Surrogate-model predictions

P63/mmc ZrNi3 (0001) on a Fm-3m PbTe (111) substrate | ML-r2SCAN+rVV10 (remark: this method failed a lab check: work of separation) | work of separation (WoS): 1.9 J/m2
I4/mmm ZrH2(101) on Cm InGa3N4(010) [wurtzite (11-20)] | ML-r2SCAN+rVV10 (remark: this method failed a lab check: work of separation) | work of separation (WoS): 2.1 J/m2
P3112 V6C5 (0001) on a Pm-3m TiRe (100) substrate | ML-r2SCAN+rVV10 | work of separation (WoS): 6.3 J/m2
Fm-3m Pd (110) on a P42/mnm SnO2 (110) substrate | ML-r2SCAN+rVV10 (remark: this method failed a lab check: work of separation) | work of separation (WoS): 1.6 J/m2
P4/mmm PdHg (101) on a P2/c InTaO4 (010) substrate | ML-r2SCAN+rVV10 (remark: this method failed a lab check: work of separation) | work of separation (WoS): 0.9 J/m2
Fm-3m VH2(111) on Im-3m Na(110) | ML-r2SCAN+rVV10 | work of separation (WoS): 0.9 J/m2
Y (0001)–TiSi2 (001) (C54 structure) interface | ML-r2SCAN+rVV10 (remark: this method has passed no lab check, and failed one on pairs that react) | interfacial cleavage energy: 2.9 J/m2
Pm-3m VTc (110) on a P63/mmc Na3As (0001) substrate | ML-r2SCAN+rVV10 (remark: this method failed a lab check: work of separation) | work of separation (WoS): 1.2 J/m2
Pm-3m YAg (110) on a R-3m Sb2Te3 (0001) substrate | ML-r2SCAN+rVV10 (remark: this method failed a lab check: work of separation) | work of separation (WoS): 1.5 J/m2
P63/mmc Ti2AlC (0001) on a Pnma Cr3C (011) substrate | ML-r2SCAN+rVV10 | work of separation (WoS): 4.7 J/m2
Fe (110)–KMgF3 (110) (cubic perovskite structure) interface | ML-r2SCAN+rVV10 (remark: this method failed a lab check: a work of adhesion's change between two substrates) | interfacial cleavage energy: 0.7 J/m2
C2/m Ni3Sn4(20-1) on Ibam V6Si5(010) | ML-r2SCAN+rVV10 | work of separation (WoS): 3.1 J/m2
I4/mmm La2BiO2 (101) on an I4/mmm NbPd3 (001) substrate | ML-r2SCAN+rVV10 | work of separation (WoS): 2.5 J/m2
Cc Ga2Se3 (010) on a Fm-3m CaF2 (110) substrate | ML-r2SCAN+rVV10 | work of separation (WoS): 0.8 J/m2
Fm-3m Ag (110) on a Fm-3m Co2MnSn (110) substrate | ML-r2SCAN+rVV10 | work of separation (WoS): 2.4 J/m2
Pb (111)–OsB2 (210) (ruthenium diboride structure) interface | ML-r2SCAN+rVV10 (remark: this method has passed no lab check, and failed one on pairs that react) | interfacial cleavage energy: 1.5 J/m2
Pm-3m TiIr3 (111) on a R32 Ni3S2 (10-11) substrate | ML-r2SCAN+rVV10 | work of separation (WoS): 2.8 J/m2
P4/nmm LaCuOSe (102) on a Fm-3m RbF (100) substrate | ML-r2SCAN+rVV10 | work of separation (WoS): 0.6 J/m2
Fm-3m Pd (111) on a P-3m1 CaMg2As2 (0001) substrate | ML-r2SCAN+rVV10 (remark: this method failed a lab check: work of separation) | work of separation (WoS): 2.1 J/m2
Pm-3m Ti3InN (100) on a Pmc21 AlGaN2 (100) [wurtzite (11-20)] substrate | ML-r2SCAN+rVV10 (remark: this method failed a lab check: work of separation) | work of separation (WoS): 2.5 J/m2
Fm-3m HfN (100) on a R-3m RbLuSe2 (11-20) substrate | ML-r2SCAN+rVV10 (remark: this method failed a lab check: work of separation) | work of separation (WoS): 0.8 J/m2
I41/amd YSi2(001) on Fm-3m BaTe(100) | ML-r2SCAN+rVV10 (remark: this method failed a lab check: work of separation) | work of separation (WoS): 0.6 J/m2
Fm-3m LiBr (110) on a Fd-3m Ca2Ta2O7 (110) substrate | ML-r2SCAN+rVV10 | work of separation (WoS): 0.6 J/m2
P63/mmc Tm (10-11) on a C2/m Ni3Sn4 (100) substrate | ML-r2SCAN+rVV10 | work of separation (WoS): 3.4 J/m2
Fd-3m LiZn(111) on Fm-3m Th(111) | ML-r2SCAN+rVV10 | work of separation (WoS): 1.5 J/m2
Fd-3m LaRu2(100) on P21212 Pd7Se4(100) | ML-r2SCAN+rVV10 | work of separation (WoS): 3.3 J/m2
Pt (001)–Ga-terminated Ti2GaC (0001) (211 MAX structure) interface | ML-r2SCAN+rVV10 (remark: this method has passed no lab check, and failed one on pairs that react) | interfacial cleavage energy: 4.9 J/m2
Im-3m Nb (110) on an I4/mcm Zr2Ni (211) substrate | ML-r2SCAN+rVV10 | work of separation (WoS): 4 J/m2
I4/mcm CuAl2 (101) on a Pnma Ca2Si (100) substrate | ML-r2SCAN+rVV10 (remark: this method failed a lab check: work of separation) | work of separation (WoS): 1.3 J/m2
P4/mmm MnIr (110) on a Cmce Ga (001) substrate | ML-r2SCAN+rVV10 | work of separation (WoS): 3.5 J/m2
P63/mmc GaS(0001) on Fm-3m SrO(100) | ML-r2SCAN+rVV10 | work of separation (WoS): 0.3 J/m2
I4/mcm Fe2B (001) on a Fm-3m ZrC (100) substrate | ML-r2SCAN+rVV10 | work of separation (WoS): 3.3 J/m2